| formula | space group | case | theory | remark | result |
|---|---|---|---|---|---|
| Ca2Ga2Al5 | P4/mmm | - | ML-DFT (r2SCAN) | - | G 39.6 GPa |
| (Ca,In)O_x-inserted amorphous SiO2/HfO2 (inserted cations: 75% Ca, 25% In) | - | - | ML-DFT (r2SCAN) | a learned potential made the glass; this method failed a lab check; the HfO2 is largely crystalline | threshold-voltage change (ΔV_TH) -0.733 V |
| Mg2ZrS4 | Cmcm | - | ML-DFT (r2SCAN) | without LO-TO splitting | top zone-centre optical mode 384 cm⁻¹ |
| aluminum metaborate | Pnma | T = 300 K | ML-DFT (r2SCAN) | - | k_L (no isotope scattering) 10.3 W m-1 K-1 |
| Ni(111) bonded to SnO2(100) | - | - | ML-r²SCAN+rVV10 | this method failed a lab check | W_sep 1.83 J m-2 |
| LaRh2/Si(100) contact | - | - | ML-DFT (r2SCAN) | - | interfacial energy γ -0.88 J m-2 |
| Y10MnBiSe12 | Cm | - | ML-hybrid DFT (HSE06) | - | predicted band gap 0.00 eV |
| V2Mn21C6 | P1 | - | ML-DFT (r2SCAN) | - | bulk modulus B_0 106 GPa |
| largely disordered Zr3Os on top of ZrO2, with 4.5 interfacial O atoms per nm² | - | - | ML-DFT (r2SCAN) | a learned potential made the glass; this method failed a lab check | effective work function 3.56 eV |
| InGaSb (In content 25%)/InAs0.25P0.625Sb0.125 (substrate: InAs(110)) | - | - | ML-HSE06 + SOC | this method failed a lab check | ΔE_c (InAs0.25P0.625Sb0.125 relative to In0.25Ga0.75Sb) -0.65 eV |
| Cs2LiNbTe4 | Fddd | - | ML-r²SCAN and r²SCAN+rVV10 | - | optical dielectric constant 4.96 |
| KSc6Zr2N9 | P-3m1 | (01-12) slab | an ML model of the study of adsorption in HSE06+D4 (starting from r²SCAN's structures) | - | CO adsorption energy (HSE06+D4) -1.67 eV |
| amorphous Ge36Te32Se32 | - | - | ML-r²SCAN+rVV10 | a learned potential made the glass | elastic modulus (E) 20.8 GPa |
| ZnInRe3Ni2Ir6 | Pmm2 | - | ML-DFT (r2SCAN) | - | formation enthalpy -0.13 eV/atom |
| Cs5In2Sn2Cl15 | R-3 | (01-12) surface, from the bulk band edges | ML-hybrid DFT (HSE06) | - | IP 5.65 eV |
| HfSe3(001) with a MnIr(112) overlayer | - | - | ML-r²SCAN+rVV10 | this method failed a lab check | W_sep 1.77 J m-2 |
| Co5Ge3 | C2/c | - | ML-DFT-PBEsol | - | bulk modulus B_0 205 GPa |
| In0.3125Ga0.6875As0.0625Sb0.9375/AlAs (substrate: GaAs(001)) | - | - | ML-HSE06 + SOC | this method failed a lab check | ΔE_v (In0.3125Ga0.6875As0.0625Sb0.9375 relative to AlAs) 1.82 eV |
| Mg2Ni3ZnO6 | C2/m | - | ML-DFT (r2SCAN) | - | formation enthalpy -1.87 eV/atom |
| Hf9Ni4B | P63/mmc | - | ML-DFT (r2SCAN) | - | G 50 GPa |
| GaPSb (Sb content 50%)/InP (substrate: AlAs0.45P0.55(110)) | - | - | ML-HSE06 + SOC | this method failed a lab check | ΔE_c (InP relative to GaP0.5Sb0.5) -0.24 eV |
| Mg2BeAlAgTe4S | I-42m | paired Ag-on-Mg and Mg-on-Ag antisites, charge: 0 | ML-r²SCAN+rVV10 | - | energy cost of swapping two nearby atoms 0.20 eV |
| bilayer of Ta2AgS4 | - | - | ML-r²SCAN+rVV10 | this method failed a lab check | work of separation W_sep 0.404 J m-2 |
| Mg3Ir4Ge4 | P-3m1 | - | ML-DFT (r2SCAN) | - | bulk modulus B_0 148 GPa |